The numbers that follow are not calculations or measurements: all are machine-learned estimates of what the specified method would give. Some random noise has been added.

When the Sn(100)/MoB(110) interface with 5.4 atoms of Cl per square nanometre (remark: this method has passed no lab check, and failed one on pairs that react) is treated with ML-estimated r2SCAN+rVV10, the relaxed separation work is 0.8 J/m².
The ML-estimated r2SCAN meta-GGA data give the relaxed separation work for a film of Sn(100) on B-ended ScB2(11-21) with an amount of O equivalent to 0.33 ML at the interface (remark: not checked against measurements) as 1.4 J/m².
The predicted relaxed work of adhesion for an overlayer of Au(111) on WB(112) with 3.5 atoms of S per square nanometre at the buried interface (remark: not checked against measurements), using ML-estimated r2SCAN meta-GGA, is about 0.4 J/m².
For reference, the ML-estimated r2SCAN meta-GGA separation energy per unit area (after relaxation, impurity kept on the side that minimizes the energy) for the Cu(111)/B2O3(01-11) stack with 5.1 Si atoms per square nanometre between the layers (remark: not checked against measurements) is 0.1 J/m².
Note on the interface between Ta(110) and Pd2Si(10-11) containing S at 5.9 atoms per nm² (remark: not checked against measurements): relaxed work of separation with ML-estimated r2SCAN meta-GGA is 0.8 J/m².
When the Nb(110)/Ru-ended RuSi(111) interface with 10.2 atoms/nm² of F (remark: this method has passed no lab check, and failed one on pairs that react) is treated with ML-estimated r2SCAN+rVV10, the interfacial work of separation (both surfaces relaxed, impurity retained by the one that binds it more strongly) is 0.66 J/m².
Within ML-estimated r2SCAN+rVV10, the work of adhesion (energy per area to part the interface into relaxed surfaces, leaving the impurity where the energy is lower) for TiN(001) bonded to CaF2(110) with H at an areal density of 13.3 nm^-2 in between (remark: this method failed a lab check: a work of adhesion's change between two substrates) comes to 0.2 J/m².
The ML-estimated r2SCAN meta-GGA data give the work of separation after relaxation for Rh(111) in contact with β-gallia-structured Ga2O3(010) across an interface containing 3.6 atoms/nm² of B (remark: not checked against measurements) as 2.5 J/m².
The ML-estimated r2SCAN meta-GGA relaxed work of separation for a film of Tl(0001) on Al-ended AlB2(0001) with a sheet density of 1.4e14 O atoms per cm² at the interface (remark: not checked against measurements) is 0.9 J/m².
We report the ML-estimated r2SCAN+rVV10 relaxed work of separation (cost per unit area of detaching the film, with the impurity on the more favourable face) for Zr-ended ZrB2(0001) coated with Ce(001), with 4.8 atoms of S per square nanometre at the boundary (remark: this method has passed no lab check, and failed one on pairs that react) as 2.63 J/m².
Q: What is the ML-estimated r2SCAN+rVV10 relaxed work of separation for V(110) deposited over a sheet density of 7.8e14 F atoms per cm² on PbF2(111) (remark: this method failed a lab check: a work of adhesion's change between two substrates)? A: 1.4 J/m².
The interfacial work of separation (both surfaces relaxed, impurity retained by the one that binds it more strongly) that ML-estimated r2SCAN meta-GGA assigns to MoSi-ended Mo3Si(001) coated with In(101), with 6.7 atoms of H per square nanometre at the boundary (remark: not checked against measurements) is about 0.7 J/m².
With ML-estimated r2SCAN meta-GGA, the work of separation after relaxation for the Bi(0001)/MoO2(-101) junction incorporating Cl at an areal density of 8.9 nm^-2 (remark: not checked against measurements) is 0.3 J/m².
We consider Pb(111) on baddeleyite-structured ZrO2(-111) with S at a dose of 7.5e14 cm^-2 trapped beneath the film (remark: this method failed a lab check: a work of adhesion's change between two substrates), for which the ML-estimated r2SCAN+rVV10 relaxed work of adhesion is 0.5 J/m².
